ML estimates for possibly hypothetical materials:

Compound & Space group & Method & Predicted energy band gap [eV] \\
\hline
tetragonal SnRh$_5$Si$_2$ & I4/mcm & ML-r²SCAN & 0.00 \\
rhombohedral BiVY$_4$SeS$_4$ & R$\bar{3}$m & ML-r²SCAN & 0.00 \\
monoclinic SnPdGe & Cm & ML-r²SCAN & 0.00 \\
trigonal PtAs$_2$S & P$\bar{3}$m1 & ML-rev-vdW-DF2 & 0.00 \\